Surrogate-model predictions

film of HoTe(100) on Ta2B(211) / ML-predicted r2SCAN+rVV10 / work of separation: 2.21 J/m²
Na(110) bonded to C49-type ZrSi2(001) / ML-predicted r2SCAN+rVV10 (remark: this method has passed no lab check, and failed one on pairs that react) / work of separation: 1.05 J/m²
R-3m Ti5Al2C3(0001) on R-3m MgB9N(0001) / ML-predicted r2SCAN+rVV10 (remark: this method failed a lab check: work of separation) / work of separation: 3.52 J/m²
film of V(110) on RbBr(100) / ML-predicted r2SCAN+rVV10 (remark: this method failed a lab check: work of separation) / work of separation: 0.43 J/m²